Approximate values: calculated results with some random noise added.

Density functional theory with approximate r²SCAN puts the upper limit of the migration energy for three-dimensional diffusion for interstitial Cl diffusion in monoclinic zirconium(IV) oxide (charge state -1) (remark: The r2SCAN search in 240 sites also met a path whose top is at only about 1.1 eV) at 3.33 eV.
The table lists the approximate r²SCAN trap level Et − Ev (0/-) for the F(O)–F(O) pair in zircon-type ZrSiO4 (remark: F_O–F_O(0) has rearranged away from the named sites; the host may rearrange around F_O–F_O(0); the host may rearrange around F_O–F_O(-1)) as 5.2 eV.
For vacancy-mediated Sn diffusion on the Ru sublattice in hcp elemental ruthenium, the binding energy between a solute atom and a vacancy (positive if favourable) at the approximate r²SCAN level of theory is 0.66 eV.
As for 1L-CF/1L-GaSe, the CBO (top layer relative to the bottom layer) with approximate r2SCAN+rVV10 with HSE06 band edges comes out at about -0.72 eV.
The predicted segregation energy E_seg from the Al0.25Ga0.75As interior for interstitial Cu at the Al0.25Ga0.75As/GaAs(001) interface (impurity sheet density 0.78×10¹⁴ cm⁻²), using approximate r²SCAN, is about 0.02 eV.
The approximate r²SCAN result for the relative energy of the most stable configuration found at 4.97 Å separation (q = +2, closest pair set to zero) of the Hf(Y)–F(O) pair in C-type yttrium sesquioxide is -0.09 eV.
As for the Mg(Ga)–In(Ga) pair in wurtzite gallium mononitride, the relative energy of the most stable configuration found at 4.5 Å separation (q = -1, closest pair set to zero) with approximate r²SCAN comes out at -0.08 eV.
Using approximate HSE, we find that the trap level Et − Ev (+/0) for O on N's site next to Zn on Al's site in wurtzite AlN (P63mc) is about 0.6 eV.
Checked the approximate r²SCAN average segregation energy per defect for a Σ9(221) CSL boundary in Co with N inserted interstitially at site 1 and got about -0.41 eV.
Question: For the V(Se)–Ta(W) pair in 2H-tungsten(IV) selenide, what is the E_bind for neutral defects (energy released on pairing) in approximate HSE? Answer: about -0.4 eV.
Entry for Co in contact with GaAs(100) (remark: this method failed a lab check: a barrier's change between two contacts on one III–V crystal; this method failed a lab check: a barrier's change between two nitrides or other such compounds on Si or Ge): approximate r2SCAN with HSE06 band edges n-type Schottky barrier = about 1.21 eV.
According to approximate LDA (Quantum ESPRESSO, on a learned potential's structure, mesh ang: 31), the average segregation energy per defect for a Σ3(112) grain boundary in Mo with S for its roomy atom equals -1.27 eV.
For the N(O)–In(Hf) pair in monoclinic hafnium(IV) oxide (P21/c, monoclinic), the approximate HSE metastable trap depth Ec − Et (3+/2+) is 4.5 eV.
